Surrogate-model predictions

We ran ML-r2SCAN+rVV10 on rhombohedral RbDyS₂(112̄0) grown on orthorhombic Li₂PdO₂(001) and found that its work of separation (WoS) is 0.63 J m-2.

When orthorhombic IrGe(011) grown on rhombohedral CaCN₂(011̄2) is calculated with ML-r2SCAN+rVV10 (remark: this method failed a lab check: work of separation), the work of separation (WoS) is 1.05 J m-2.

We ran ML-r2SCAN+rVV10 on cubic Pd₁₃Te₃(100) grown on cubic RuAl(100) and found that its work of separation (WoS) is 3.87 J m-2.

When P4/nmm LaOF(101) on P-3m1 SrMg2Sb2(0001) is calculated with ML-r2SCAN+rVV10, the work of separation (WoS) is 0.95 J m-2.

When tetragonal FePt(100) grown on orthorhombic Sr₂PdO₃(001) is calculated with ML-r2SCAN+rVV10 (remark: this method failed a lab check: work of separation), the work of separation (WoS) is 1.19 J m-2.

When hexagonal NbB₂(101̄1) grown on orthorhombic GdAlO₃(001) is calculated with ML-r2SCAN+rVV10 (remark: this method failed a lab check: work of separation), the work of separation (WoS) is 1.65 J m-2.

When cubic LaPd₃(100) grown on monoclinic Ga₄GeO₈(001) is calculated with ML-r2SCAN+rVV10 (remark: this method failed a lab check: work of separation), the work of separation (WoS) is 2.18 J m-2.

When monoclinic MoO₂(010) grown on trigonal Ta₂C(0001) is calculated with ML-r2SCAN+rVV10, the work of separation (WoS) is 4.1 J m-2.

When rhombohedral RbDyO₂(101̄4) grown on SiO₂(110) [I4̄2d] is calculated with ML-r2SCAN+rVV10, the work of separation (WoS) is 2.11 J m-2.

We ran ML-r2SCAN+rVV10 on Pnnm CrB4(001) on Pcca BiGaO3(010) (remark: this method failed a lab check: work of separation) and found that its work of separation (WoS) is 0.96 J m-2.

We ran ML-r2SCAN+rVV10 on hexagonal NiSb(101̄1) grown on hexagonal Li₃N(112̄0) (remark: this method failed a lab check: work of separation) and found that its work of separation (WoS) is 2.26 J m-2.

When trigonal Ni₂In₃(101̄0) grown on monoclinic MgV₂O₆(101̄) is calculated with ML-r2SCAN+rVV10 (remark: this method failed a lab check: work of separation), the work of separation (WoS) is 0.85 J m-2.

When hexagonal Mg(0001) grown on cubic Fe₄N(100) is calculated with ML-r2SCAN+rVV10, the work of separation (WoS) is 2.48 J m-2.

When the interface between Na(110) and NbC(110) is calculated with ML-r2SCAN+rVV10 (remark: this method has passed no lab check, and failed one on pairs that react), the interfacial cleavage energy is 1.66 J m-2.

We ran ML-r2SCAN+rVV10 on cubic HfC(100) grown on tetragonal CuPN₂(101) (remark: this method failed a lab check: work of separation) and found that its work of separation (WoS) is 2.37 J m-2.

We ran ML-r2SCAN+rVV10 on tetragonal NbIr(100) grown on cubic VH₂(110) and found that its work of separation (WoS) is 3.71 J m-2.

When Pm-3m TlCl(100) on Fm-3m PbS(100) is calculated with ML-r2SCAN+rVV10, the work of separation (WoS) is 0.27 J m-2.

We ran ML-r2SCAN+rVV10 on Fd-3m LiGa(111) on Fm-3m MgO(100) (remark: this method failed a lab check: work of separation) and found that its work of separation (WoS) is 0.7 J m-2.

We ran ML-r2SCAN+rVV10 on tetragonal HfSiS(001) grown on hexagonal NiSb(0001) and found that its work of separation (WoS) is 1.82 J m-2.

We ran ML-r2SCAN+rVV10 on hexagonal LaZn₅(101̄0) grown on tetragonal Nb₅Se₄(100) and found that its work of separation (WoS) is 1.07 J m-2.

We ran ML-r2SCAN+rVV10 on tetragonal YSi₂(101) grown on orthorhombic Ti₃B₄(001) and found that its work of separation (WoS) is 3 J m-2.

When hexagonal MnAs(101̄0) grown on tetragonal ZnIn₂Se₄(001) is calculated with ML-r2SCAN+rVV10 (remark: this method failed a lab check: work of separation), the work of separation (WoS) is 0.9 J m-2.

We ran ML-r2SCAN+rVV10 on orthorhombic LaFeO₃(110) grown on tetragonal MgF₂(101) and found that its work of separation (WoS) is 1.05 J m-2.

We ran ML-r2SCAN+rVV10 on cubic HoRh(110) grown on orthorhombic CrB₄(100) and found that its work of separation (WoS) is 4.29 J m-2.

When rhombohedral KLaO₂(0001) grown on cubic CeO₂(111) is calculated with ML-r2SCAN+rVV10, the work of separation (WoS) is 0.43 J m-2.

When the interface between Zn(0001) and Ta-terminated Ta₂B(001) is calculated with ML-r2SCAN+rVV10 (remark: this method has passed no lab check, and failed one on pairs that react), the interfacial cleavage energy is 3.12 J m-2.

When cubic SrZrO₃(100) grown on trigonal BaZnO₂(011̄2) is calculated with ML-r2SCAN+rVV10, the work of separation (WoS) is 1.71 J m-2.

When trigonal AlAsO₄(011̄2) grown on orthorhombic ZnO₂H₂(001) is calculated with ML-r2SCAN+rVV10, the work of separation (WoS) is 1.75 J m-2.

When rhombohedral Bi(0001) grown on tetragonal La₂O₂Te(102) is calculated with ML-r2SCAN+rVV10 (remark: this method failed a lab check: work of separation), the work of separation (WoS) is 0.35 J m-2.

When P4/mmm NbIr(101) on Pm-3m FeNi3(111) is calculated with ML-r2SCAN+rVV10, the work of separation (WoS) is 4.61 J m-2.

We ran ML-r2SCAN+rVV10 on Pm-3m YPd3(110) on I4/mcm Ta5Si3(110) and found that its work of separation (WoS) is 4 J m-2.

We ran ML-r2SCAN+rVV10 on Ce(001) on V2C(110) (ζ-Fe2N structure) (remark: this method has passed no lab check, and failed one on pairs that react) and found that its interfacial cleavage energy is 3.37 J m-2.